ML estimates (not simulated directly)

We ran ML-r2SCAN+rVV10 on C16H16O14U in P-1 and found that its splitting between the top valence band and the next same-spin band is 0.117 eV.
We ran ML-r2SCAN+U+rVV10 on CsMgFe2Br8 in P-1 and found that its splitting between the top valence band and the next same-spin band is 0.257 eV.